Surrogate-model predictions for materials that may not exist:

ML-r2SCAN+rVV10 predicts that glassy In0.51Zn0.39Ge0.1Ox (remark: a learned potential made the glass) has a Young modulus of 100 GPa.
ML-r²SCAN predicts that melt-quenched amorphous Cu–Nb–Ge (52 at.% Cu, 19 at.% Nb and 29 at.% Ge) (remark: a learned potential made the glass; the modulus is about 15% above a fully relaxed glass's) has a Young modulus of 102 GPa.
ML-r2SCAN+rVV10 gives glassy strontium-nitrogen (70 at.% Sr and 30 at.% N, ρ = 2.397 g/cm³) (remark: a learned potential made the glass) a Young modulus of 36.2 GPa.
ML-r2SCAN+rVV10 gives glassy Al–Se (14 at.% Al and 86 at.% Se) (remark: a learned potential made the glass) a Young modulus of 15.1 GPa.